Surrogate-model predictions for materials that may not exist.

Na(110) on TiO2(001) (anatase structure); ML-r²SCAN+rVV10 (remark: this method failed a lab check); W$_{sep}$: 1.29 J/m2